Read every value below as a machine-learned estimate of what the stated method would give, not as a calculation or measurement. Some random noise has been added.

Result for NiAl(110) on Ni2B(112) (CuAl2 structure) with an amount of S equivalent to 0.40 ML trapped beneath the film (remark: this method has passed no lab check, and failed one on pairs that react), ML-estimated r2SCAN+rVV10 level, relaxed film-substrate work of separation: 1.5 J/m².
ML-estimated HSE06 | Mo at an interstitial site and interstitial Na in adjacent positions in the SnO (P4/nmm) lattice (remark: all defects neutral) | pair binding energy | about 0.1 eV
With the ML-estimated r2SCAN+rVV10 functional, the relaxed work of separation for a layer of NiAl(110) on a substrate of B-ended ZrB2(0001) (aluminium diboride structure) with C at a dose of 4.6e14 cm^-2 sandwiched between them (remark: this method has passed no lab check, and failed one on pairs that react) works out to 3.0 J/m².
Note that the ML-estimated HSE06 association energy (energy released on pairing, with all species neutral) for the Fe_i defect as a nearest neighbour of an interstitial O atom in 4H-SiC is 2.8 eV.
Modelling a pair of adjacent defects in 4H-SiC comprising a single Hf interstitial and Cl substituting for C (remark: all defects neutral) with ML-estimated HSE06, one finds that the defect-defect binding energy is about 0.80 eV.
For Ru(0001) on O-ended PdCoO2(0001) (delafossite structure) with 4.2 atoms/nm² of C between them (remark: this method has passed no lab check, and failed one on pairs that react), ML-estimated r2SCAN+rVV10 gives the impurity-modified work of separation as about 3.4 J/m2.
What does ML-estimated HSE06 give for the neutral-pair binding energy of a single Se atom replacing Si and P substituting for Ge side by side in SiGe, ordered as zinc blende (the real alloy is random)? 0.94 eV.
System: the Hf/Ge(110) interface with Zr at an interstitial site (remark: an idealized interface); functional: ML-estimated r2SCAN; best-site segregation energy: -3.15 eV.
Q: What is the ML-estimated r2SCAN+rVV10 work of separation (relaxed separated slabs minus the joined interface, per unit area, with the impurity on its preferred side) for Ru(0001)/baddeleyite-type HfO2(-111) with O at 6.9 atoms per nm² between film and substrate (remark: this method failed a lab check: a work of adhesion's change between two substrates)? A: about 1.4 J/m2.
Using ML-estimated r2SCAN, we find that the work of separation (relaxed, with the impurity staying on whichever surface gives the lower energy) for Cr(110) deposited over Cr impurities at 1.0e15 cm⁻² on FeB-type TiB(101) (remark: not checked against measurements) is 5.2 J/m2.
If you need the pair binding energy for a vacancy left by a missing Ga atom and one La atom in place of a host Ga atom on neighbouring sites in GaN (remark: all defects neutral), ML-estimated HSE06 gives 0.8 eV.
The ML-estimated r2SCAN prediction for the relaxed work of separation (impurity left on the energetically preferred surface) of the Sn(100)/Al-ended V2AlC(0001) (211 MAX structure) interface with O impurities at 2.6e14 cm⁻² (remark: not checked against measurements) is 0.9 J/m2.
In the ML-estimated HSE06 description of the first-neighbour pair formed by Br occupying one O site and P substituting for O in zircon, ZrSiO4, the association energy (energy released on pairing, with all species neutral) is about 3.8 eV.
Within the ML-estimated HSE06 approximation, the association energy (energy released on pairing, with all species neutral) for a defect pair in diamond with an interstitial Mn atom next to Ru on a host lattice site takes the value about 4.4 eV.
Evaluating the binding energy (energy released when two neutral defects form a neutral pair) for SiGe with the H-on-Ge substitution sitting right next to the Mg_Si substitutional defect with ML-estimated HSE06 gives 2.5 eV.
The neutral-pair binding energy obtained with ML-estimated HSE06 for an extra Al atom between lattice sites next to Fe substituting for B in BN (P63/mmc) is 5.10 eV.
The ML-estimated r2SCAN+rVV10 functional places the work of separation (relaxed, with the impurity staying on whichever surface gives the lower energy) for NiAl(110) deposited over 0.38 ML of Cl on fluorite-type ThO2(111) (remark: this method failed a lab check: a work of adhesion's change between two substrates) at 0.5 J/m².
For S occupying one Ge site at the boundary between Ge(001) and a film of TaNi2Ga (relaxed from COD 1522471) (remark: an idealized interface), the segregation energy (minimum dopant energy over interface sites minus its energy within the semiconductor) at the ML-estimated r2SCAN level of theory is -2.4 eV.
